Within ML-r2SCAN meta-GGA, CaPd$_4$In$_2$Co in R$\bar{3}$m, rhombohedral is found to have an estimated band gap of 0.00 eV.

Within ML-r2SCAN with HSE06 band edges, Pd on C's site in C in Fd-3m (remark: further charges may be stable) is found to have a (0/-1) defect level above the top of the valence band of 3.10 eV.

Within ML-r2SCAN meta-GGA, CaHCl in C2/m is found to have a total (electronic + ionic) dielectric constant of 7.4.

Within ML-r2SCAN meta-GGA, amorphous (Sc$_2$O$_3$)$_{0.71}$(B$_2$O$_3$)$_{0.29}$ (remark: a learned potential made the glass) is found to have a total dielectric constant (electronic + ionic) of 14.8.

The Zr$_{\mathrm{Sc}}$ defect in ScSbSe$_3$ in R3m, rhombohedral was studied in ML-HSE06 hybrid DFT (remark: further charges may be stable), where its (+1/0) defect level above the top of the valence band equals 1.12 eV.

Mo$_7$Si$_{16}$BiO$_{48}$ in P1, triclinic was studied in ML-r2SCAN+rVV10, where its estimated band gap equals 0.41 eV.

Within ML-r2SCAN with HSE06 band edges, the Ti$_3$Ir/AlSb (001) contact (remark: this method failed a lab check) is found to have a Schottky barrier height for electrons of 0.97 eV.

Ir$_2$NbAl in P4/mmm, tetragonal was studied in ML-r2SCAN meta-GGA, where its plasma energy equals 6.68 eV.

a Pt$_2$SiBi(10$\bar{1}$0) slab in P$\bar{6}$m2, hexagonal was studied in ML-r2SCAN meta-GGA, where its γ$_{surf}$ equals 0.75 J/m^2.

RuBe$_3$ in Pmmn, orthorhombic was studied in ML-PBEsol, from the Fermi surface, where its average plasma frequency ω$_p$ equals 4.03 eV.

Ag(111) on CoSi2(110) (fluorite structure) was studied in ML-r2SCAN+rVV10 (remark: this method failed a lab check), where its ideal work of separation (W$_{sep}$) equals 2.38 J/m^2.

Within ML-r2SCAN meta-GGA, La$_2$Pd$_6$W in R$\bar{3}$m, rhombohedral is found to have a shear modulus μ of 40.1 GPa.

GaCd in Pm$\bar{3}$m, cubic was studied in ML-r2SCAN meta-GGA, where its bulk resistivity at room temperature equals 9.2 μΩ cm.

Vacancy-mediated palladium self-diffusion in PdTe$_4$ in P$\bar{3}$m1, trigonal (path: the easiest) was studied in ML-r2SCAN+rVV10 on a learned potential's paths, where its activation energy for migration equals 1.35 eV.

an Al$_{0.6875}$Ga$_{0.3125}$As$_{0.3125}$P$_{0.6875}$/GaAs$_{1-x}$P$_x$ (x = 0.1875) heterostructure grown on GaP(001) was studied in ML-HSE06 + SOC (remark: this method failed a lab check), where its E$_v$(first layer) - E$_v$(second layer) equals -0.74 eV.

Within ML-r2SCAN meta-GGA, GaTaO$_4$·H$_2$O in P$\bar{1}$, triclinic is found to have a formation energy from the elements of -2.12 eV per atom.

Within ML-DD-RSH-CAM, Zn on Be's site in HgBeTe2 in I-42d (remark: further charges may be stable) is found to have a (+1/0) defect level above the top of the valence band of 0.01 eV.

a Cs$_8$Mg$_8$SbAs$_7$O$_{32}$(10$\bar{1}$4) slab in R$\bar{3}$, rhombohedral was studied in ML-r2SCAN+rVV10, where its ionisation energy equals 4.85 eV.

TaSe$_2$/monolayer SnS was studied in ML-r2SCAN+rVV10, where its unrelaxed separation energy per unit area equals 0.38 J/m^2.

the Zr$_3$Au/ZnO (10$\bar{1}$0) contact was studied in ML-r2SCAN with HSE06 band edges (remark: this method failed a lab check), where its Schottky barrier height for electrons equals -0.27 eV.

SrS (100)/Ag$_2$SO$_4$ (001) was studied in ML-r2SCAN+rVV10 (remark: this method failed a lab check), where its separation work equals 0.88 J/m^2.

a film of BaO (100) on B$_6$P (10$\bar{1}$1) was studied in ML-r2SCAN+rVV10 with HSE06 band edges, where its E$_v$(film) - E$_v$(substrate) equals 1.52 eV.

Sr$_3$CaNi$_2$O$_6$ in F$\bar{4}$3m, cubic was studied in ML-HSE06 hybrid DFT, where its electronic contribution to the dielectric constant equals 3.69.

Within ML-r2SCAN meta-GGA, amorphous Ta$_{34}$Si$_{38}$Sb$_{23}$Se$_5$ (remark: a learned potential made the glass) is found to have a total dielectric constant (electronic + ionic) of 19.3.